At the ML-r2SCAN+rVV10 with HSE06 band edges level, Rh(111) on top of CeO2(111) shows an n-type barrier height of 0.90 eV. According to ML-r2SCAN+rVV10 with HSE06 band edges, Ta(110) on top of TiO2-terminated BaTiO3(001) has an n-type barrier height of -0.04 eV.